crystal & space group & case & method & remark & result \\
\hline
junction between β-Ga2O3 and β-(Al0.625Ga0.375)2O3, coherently strained to (−201)-oriented β-Al1.25In0.25Ga0.5O3 & - & - & an ML model of a dielectric-dependent hybrid + SOC & this method failed a lab check & electron barrier from the first layer into the second 1.06 eV \\
O9 Sc4 Y2 & P1 & - & ML-r2SCANh & - & static dielectric constant 17.3 \\
amorphous Si53Ta39Al8 oxide & - & - & ML-DFT-r2SCAN & a learned potential made the glass & formation energy -2.94 eV/atom \\
Mg1 Pd1 Pt1 Ti1 & F-43m & - & ML-DFT-r2SCAN & - & shear modulus 38.0 GPa \\
Ag4 Au2 Ba1 & R-3m & - & ML-DFT-r2SCAN & - & estimated band gap 0.00 eV \\
R-3 CaPtF6(01-12) on P3121 GaPO4(10-10) & - & - & ML-r2SCAN+rVV10 with HSE06 band edges & - & valence offset (film less substrate) 1.49 eV \\
Pt3Co on amorphous zirconia & - & - & ML-DFT-r2SCAN & a learned potential made the glass & unrelaxed work of separation 1.64 J/m² \\
Cu1 Mo6 Na3 Se8 & P-1 & neutral vacancy on the Se sublattice (V_Se), Se-rich conditions & ML-DFT-r2SCAN & - & formation energy 3.13 eV \\
Se2 Tl1 Y1 & R-3m & vacancy on the Y sublattice (V_Y), growth conditions most conducive to defect formation & ML-r2SCAN+rVV10 with HSE06 band edges & further charges may be stable & formation energy with Fermi level in mid gap -0.63 eV \\
Ca4 Na3 O12 Ta2 Tm1 & P-1 & - & ML-DFT-r2SCAN & - & formation energy -3.09 eV/atom \\
lead(111) contact to ML gallium telluride & - & - & ML-r2SCAN+rVV10 & - & unrelaxed work of separation 0.33 J/m² \\
largely disordered Tl3Al on amorphous hafnium oxide & - & - & ML-DFT-r2SCAN & a learned potential made the glass & unrelaxed work of separation 0.93 J/m² \\
amorphous Hf54Al39Zr7 oxynitride with 41% N & - & - & ML-DFT-r2SCAN & a learned potential made the glass & static dielectric constant 18.6 \\
Er1 Ga1 Sb2 & I41/acd & - & ML-DFT-r2SCAN & - & resistivity at 300 K 36.6 μΩ cm \\
KPdHfF7 & Pnna & - & ML-DFT-r2SCAN & - & hole mass 19.6 m_e \\
As4 Cu3 Y2 & P4mm & - & ML-r2SCAN+rVV10 & - & shear modulus 46.0 GPa \\
Mo1 O5 Tl3(011) surface & Ibam & - & ML-RPBE & - & adsorption energy of H by RPBE -0.09 eV \\
O5 Sc2 Zr1 & Pnma & - & ML-DFT-r2SCAN & - & static dielectric constant 36.4 \\
B4 Ga18 La4 Ru1 Sr15 & P4/mmm & - & ML-DFT-r2SCAN & - & plasma frequency 2.41 eV \\
MgHgTe2 & P63/m & - & ML-r2SCAN+rVV10 & without LO-TO splitting & highest zone-center phonon 271 cm-1 \\
Ga1 K1 O2 & Pna21 & - & ML-DFT-r2SCAN & - & electronic permittivity 2.85 \\
Zn3(SO4)F4 & Pmma & (001) surface & ML-DFT-r2SCAN & - & surface energy 0.46 J/m2 \\
amorphous Ge16Se74Hf10 & - & - & ML-r2SCAN+rVV10 & a learned potential made the glass & Young's modulus 17.2 GPa \\
Gd16O23 & P1 & (100) surface & ML-DFT-r2SCAN & - & ionization potential 2.92 eV \\